Neural-network predictions for known or invented materials

## CuZn₇Y₁₆O₃₂ [P2₁/c]
ML-r²SCAN+D4 results
estimated bandgap: 1.3 eV

## TaGa₂O₃ [Cmcm], neutral tantalum monovacancy (V_Ta), at the Ta-rich extreme
ML-r2SCAN meta-GGA results
defect formation energy: 4.6 eV